Estimated by a model fitted to DFT

Al(100) on Ca3WO6(001) | ML-predicted r2SCAN+rVV10 (remark: this method failed a lab check: work of separation) | work of separation W_sep: 1.34 J/m^2
Ti2InN(0001) on TiIr3(110) | ML-predicted r2SCAN+rVV10 | work of separation W_sep: 6.15 J/m^2
KH(110) on InGaN2(110) [wurtzite (10-10)] | ML-predicted r2SCAN+rVV10 | work of separation W_sep: 1.44 J/m^2
MoC(11-20) on α-W(110) | ML-predicted r2SCAN+rVV10 | work of separation W_sep: 5.38 J/m^2
TaN(10-11) [P-6m2] on Ge(100) | ML-predicted r2SCAN+rVV10 (remark: this method failed a lab check: work of separation) | work of separation W_sep: 2.72 J/m^2
NbIr3(100) on Li(100) | ML-predicted r2SCAN+rVV10 | work of separation W_sep: 3.4 J/m^2
Nb2Se3(10-1) on BaH2(001) | ML-predicted r2SCAN+rVV10 (remark: this method failed a lab check: work of separation) | work of separation W_sep: 0.6 J/m^2
Cd(10-11) on YPt2(110) | ML-predicted r2SCAN+rVV10 | work of separation W_sep: 2.58 J/m^2
Co2Si(100) on HfC(100) | ML-predicted r2SCAN+rVV10 | work of separation W_sep: 4.12 J/m^2
Ra(110) on Co2MnGa(110) | ML-predicted r2SCAN+rVV10 | work of separation W_sep: 1.82 J/m^2
cubic ZrO2(110) on Lu2Ti2O7(100) | ML-predicted r2SCAN+rVV10 | work of separation W_sep: 1.77 J/m^2
Pnma PtGe(101) on P6/mmm NdGa2(10-11) | ML-predicted r2SCAN+rVV10 | work of separation W_sep: 2.47 J/m^2
TaB(001) on Dy(10-10) | ML-predicted r2SCAN+rVV10 | work of separation W_sep: 3.3 J/m^2
ScNiBi(110) on GdScO3(100) | ML-predicted r2SCAN+rVV10 | work of separation W_sep: 1.35 J/m^2
Si3Ge(210) [diamond structure (310)] on SrAgP(10-12) | ML-predicted r2SCAN+rVV10 | work of separation W_sep: 1.6 J/m^2
HfSi(110) on hexagonal NbN(10-10) | ML-predicted r2SCAN+rVV10 | work of separation W_sep: 2.09 J/m^2
LaH2(110) on Mg(10-11) | ML-predicted r2SCAN+rVV10 | work of separation W_sep: 1.08 J/m^2
Al(111) on CaAg(111) | ML-predicted r2SCAN+rVV10 | work of separation W_sep: 1.6 J/m^2
Fm-3m Co(111) on Pnna SnWO4(010) | ML-predicted r2SCAN+rVV10 (remark: this method failed a lab check: work of separation) | work of separation W_sep: 0.99 J/m^2
hexagonal YSi2(11-20) on RuB2(100) | ML-predicted r2SCAN+rVV10 | work of separation W_sep: 2.42 J/m^2
TiW(111) [bcc (111)] on BaF2(111) | ML-predicted r2SCAN+rVV10 (remark: this method failed a lab check: work of separation) | work of separation W_sep: 1.56 J/m^2
SiC2N4(110) on BaB2Se6(001) | ML-predicted r2SCAN+rVV10 | work of separation W_sep: 0.21 J/m^2
ScNi2(110) on Pt2Ge3(100) | ML-predicted r2SCAN+rVV10 | work of separation W_sep: 3.78 J/m^2
Fm-3m Pd(100) on Fd-3m LaMg2(100) | ML-predicted r2SCAN+rVV10 | work of separation W_sep: 3.9 J/m^2
TlSbTe2(10-14) on AlTaO4(010) | ML-predicted r2SCAN+rVV10 | work of separation W_sep: 0.64 J/m^2
Ta2Si(211) on Co2MnSi(111) | ML-predicted r2SCAN+rVV10 | work of separation W_sep: 4.58 J/m^2
TiH2(101) on MoSi2(001) | ML-predicted r2SCAN+rVV10 | work of separation W_sep: 2.43 J/m^2
Cu3Al(100) on CuAu(101) | ML-predicted r2SCAN+rVV10 | work of separation W_sep: 3 J/m^2
Th2N2Te(103) on CsBr(110) | ML-predicted r2SCAN+rVV10 | work of separation W_sep: 0.34 J/m^2
PaN(111) on rhombohedral InSe(0001) | ML-predicted r2SCAN+rVV10 (remark: this method failed a lab check: work of separation) | work of separation W_sep: 2.11 J/m^2
Ge4As2Te7(0001) on ε-GaSe(0001) | ML-predicted r2SCAN+rVV10 | work of separation W_sep: 0.2 J/m^2
NiSi(011) on TlInS2(0001) | ML-predicted r2SCAN+rVV10 (remark: this method failed a lab check: work of separation) | work of separation W_sep: 0.51 J/m^2